Estimates, from a fitted model

# ML-estimated lattice parameter [Å]; ML-estimated Young's modulus [GPa]
KSBr6 (R-3) is 9.29 15
GdNi4.29B0.71 (P6/mmm) is 4.786 190
tetragonal YNiGeH (P4/nmm) is 4.114 130
KRb2SmCl6 (Fm-3m) is 10.84 22
CaPtCd (P-62m) is 7.09 76
tetragonal CaTaO<sub>2</sub>P (I4/mcm) is 4.684 190
NbPO4 (P42/mnm) is 7.10 120
cubic Tb<sub>4</sub>FeCd (F-43m) is 13.15 65
tetragonal Lu<sub>0.86</sub>Dy<sub>0.14</sub>PO<sub>4</sub> (I4<sub>1</sub>/amd) is 7.19 180
hexagonal Ce<sub>2</sub>Zn (P6<sub>3</sub>/mmc) is 5.758 46
CuGdP2Se6 (P-31c) is 7.37 40
rhombohedral Ge<sub>2</sub>Co<sub>3</sub>S<sub>2</sub> (R-3m) is 5.518 180
hexagonal SnVYb (P-62m) is 5.903 90
hexagonal K<sub>3</sub>Ho<sub>2</sub>O<sub>9</sub> (P6<sub>3</sub>/mmc) is 4.980 61
Nd3In2Ga3O12 (Ia-3d) is 12.71 180
Mo0.18Ru0.82 (P63/mmc) is 4.097 430
cubic PdSbO (P2<sub>1</sub>3) is 6.144 120
ZrMn0.3Ni0.7F6 (Fm-3m) is 8.93 90
TmFeNi4 (P6/mmm) is 4.971 170
cubic Cu<sub>1.16</sub>Pd<sub>0.84</sub> (Pm-3m) is 3.442 130
rhombohedral AlI<sub>2</sub> (R3c) is 8.96 12
tetragonal ZnIn (P4/mmm) is 3.106 28
tetragonal Zr<sub>2</sub>Mn (I4/mcm) is 6.87 73
K2NaCoF6 (Fm-3m) is 8.60 62
tetragonal LiTb<sub>2</sub>Si<sub>2</sub> (P4/mbm) is 7.39 130
tetragonal Ba<sub>3</sub>Co<sub>4</sub>Ge<sub>16</sub> (I4/mmm) is 6.60 100
hexagonal YSnPd (P-62m) is 7.50 120
cubic ZnO<sub>12</sub> (Fm-3m) is 7.99 29
CsCeO2 (R-3m) is 3.746 90
tetragonal N<sub>16</sub>Na<sub>36</sub>S<sub>4</sub>Si (P-42<sub>1</sub>c) is 8.36 48
cubic Se<sub>0.85</sub>CoSb<sub>0.95</sub>As<sub>0.05</sub> (F-43m) is 6.89 170
cubic YRh<sub>3</sub>B<sub>0.86</sub>C<sub>0.14</sub> (Pm-3m) is 4.167 210